Learned estimates of DFT results (not first-principles results)

When non-crystalline Ge₂₅Te₃₁Se₄₄ (at.%) is calculated with ML-r2SCAN+rVV10 (remark: a learned potential made the glass), the mass density is 4.69 g/cm³.
When F₆H₁₄N₄S₂ in P4₂nm, no. 102 is calculated with ML-r2SCAN+rVV10, the modulus of rigidity (G) is 8.9 GPa.
We ran ML-r2SCAN with HSE06 band edges on the InAs(001)–Ti₂N interface (remark: this method failed a lab check) and found that its Schottky barrier height for electrons is -0.40 eV.
We ran ML-r2SCAN on the (100) Zr₄C₃ surface in P2₁2₁2, no. 18 and found that its WF is 3.34 eV.